Estimated by a model fitted to DFT

We ran estimated r2SCAN+rVV10 on 3C-Ag (110) on top of cubic RuAl (100) and found that its work of interfacial separation is 2.91 J/m^2.
We ran estimated r2SCAN+rVV10 on I4/mcm Ni2B(110) on Fm-3m ZrO2(111) (remark: this method failed a lab check: work of separation) and found that its work of interfacial separation is 1.65 J/m^2.
We ran estimated r2SCAN+rVV10 on hexagonal Tm (0001) on top of hexagonal MoP (10-10) and found that its work of interfacial separation is 4.03 J/m^2.
When P4/mmm TiAl(001) on Immm RbO(013) is calculated with estimated r2SCAN+rVV10 (remark: this method failed a lab check: work of separation), the work of interfacial separation is 0.39 J/m^2.
We ran estimated r2SCAN+rVV10 on cubic VFeSb (110) on top of orthorhombic SiSe2 (100) and found that its work of interfacial separation is 0.77 J/m^2.
When tetragonal BaCu2O2 (001) on top of tetragonal Ba3In2O6 (001) is calculated with estimated r2SCAN+rVV10, the work of interfacial separation is 1.68 J/m^2.
We ran estimated r2SCAN+rVV10 on TiAl(101) on LiAlO2(100) (γ-LiAlO2 structure) (remark: this method failed a lab check: a work of adhesion's change between two substrates) and found that its work of separation (WoS) is 0.81 J/m^2.
When rhombohedral LiPb (11-20) on top of trigonal MgI2 (0001) is calculated with estimated r2SCAN+rVV10 (remark: this method failed a lab check: work of separation), the work of interfacial separation is 0.21 J/m^2.
When C54 RuAl2 (101) on top of hexagonal AlN (10-10) is calculated with estimated r2SCAN+rVV10, the work of interfacial separation is 2.19 J/m^2.
We ran estimated r2SCAN+rVV10 on TiSi2 (001) (C54 structure) covered by Mg (0001) (remark: this method has passed no lab check, and failed one on pairs that react) and found that its work of separation (WoS) is 1.69 J/m^2.
When tetragonal PdHg (110) on top of trigonal Te (10-10) is calculated with estimated r2SCAN+rVV10 (remark: this method failed a lab check: work of separation), the work of interfacial separation is 1.01 J/m^2.
We ran estimated r2SCAN+rVV10 on orthorhombic P (010) on top of orthorhombic TlAgTe (001) and found that its work of interfacial separation is 0.29 J/m^2.
When cubic NiAl (110) on top of delafossite PtCoO2 (01-12) is calculated with estimated r2SCAN+rVV10, the work of interfacial separation is 2.68 J/m^2.
When B2 NdHg (111) on top of hexagonal BaNiO3 (10-10) is calculated with estimated r2SCAN+rVV10 (remark: this method failed a lab check: work of separation), the work of interfacial separation is 3.27 J/m^2.
We ran estimated r2SCAN+rVV10 on Fddd SrN6(001) on Fm-3m PbS(100) and found that its work of interfacial separation is 0.29 J/m^2.
When trirutile MgSb2O6 (100) on top of tetragonal NiF2 (100) is calculated with estimated r2SCAN+rVV10, the work of interfacial separation is 2.45 J/m^2.
When cubic perovskite SrMnO3 (100) on top of rhombohedral KLaO2 (10-14) is calculated with estimated r2SCAN+rVV10, the work of interfacial separation is 2.48 J/m^2.
We ran estimated r2SCAN+rVV10 on hexagonal LiPd (10-11) on top of orthorhombic Al4CO4 (110) (remark: this method failed a lab check: work of separation) and found that its work of interfacial separation is 1.65 J/m^2.
When MgCu2-type ScNi2 (110) on top of β-Co (110) is calculated with estimated r2SCAN+rVV10, the work of interfacial separation is 4.97 J/m^2.
We ran estimated r2SCAN+rVV10 on orthorhombic WP2 (021) on top of cubic MgPd (111) and found that its work of interfacial separation is 2.35 J/m^2.
When trigonal Ta2C (0001) on top of Mn5Si3-type Y5Si3 (0001) is calculated with estimated r2SCAN+rVV10, the work of interfacial separation is 3.6 J/m^2.
When MgCu2-type ScNi2 (111) on top of face-centered cubic Pt (111) is calculated with estimated r2SCAN+rVV10, the work of interfacial separation is 5.37 J/m^2.
We ran estimated r2SCAN+rVV10 on W2C (111) (ζ-Fe2N type) covered by Zr (0001) (remark: this method has passed no lab check, and failed one on pairs that react) and found that its work of separation (WoS) is 4.35 J/m^2.
We ran estimated r2SCAN+rVV10 on cubic CsPbBr3 (110) on top of Nowotny–Juza LiZnN (100) and found that its work of interfacial separation is 0.45 J/m^2.
When AlB2-type ThNi2 (10-10) on top of 3C-Ag (110) is calculated with estimated r2SCAN+rVV10, the work of interfacial separation is 3.22 J/m^2.
When Fm-3m LiBr(100) on P63/mmc BaAgP(10-10) is calculated with estimated r2SCAN+rVV10, the work of interfacial separation is 0.39 J/m^2.
When cubic Na2S (111) on top of rhombohedral Ga3PO7 (11-20) is calculated with estimated r2SCAN+rVV10, the work of interfacial separation is 1.3 J/m^2.
When face-centered cubic Pd (111) on top of tetragonal Ir3Si (110) is calculated with estimated r2SCAN+rVV10, the work of interfacial separation is 4.48 J/m^2.
When cubic YSe (100) on top of tetragonal Ba2CaWO6 (110) is calculated with estimated r2SCAN+rVV10 (remark: this method failed a lab check: work of separation), the work of interfacial separation is 1.63 J/m^2.
We ran estimated r2SCAN+rVV10 on hexagonal SrAg5 (11-21) on top of cubic Nb3Ge (100) and found that its work of interfacial separation is 2.49 J/m^2.
We ran estimated r2SCAN+rVV10 on hexagonal Ti (10-10) on top of body-centered cubic Li (110) and found that its work of interfacial separation is 1.9 J/m^2.
When tetragonal SnO2 (100) on top of orthorhombic BaBr2 (100) is calculated with estimated r2SCAN+rVV10, the work of interfacial separation is 0.9 J/m^2.